Output of a DFT surrogate for possibly hypothetical materials (not first-principles results):

Ba2AgAs3 in P6/mmm by ML-r2SCAN → formation energy -0.9 eV per atom
MnSi4 in P3121 by ML-r2SCAN+rVV10 → shear modulus 111 GPa